Ag₂F₃ (space group C2/c, No. 15) by ML-r2SCAN and HSE06 => electronic dielectric constant 3.89
Al₈Be₃SrSi₄O₂₄ (space group C2/m, No. 12) by ML-r²SCAN => electronic dielectric constant 2.92
ordered CaS₀.₈₇₅Se₀.₁₂₅ (space group R3m, No. 160) by ML-r²SCAN => electronic dielectric permittivity ε_el (r2SCAN meta-GGA) 4.29
ZnEu₂Si₂O₇ (space group P4̄2₁m, No. 113) by ML-PBEsol+U => electronic dielectric constant 3.43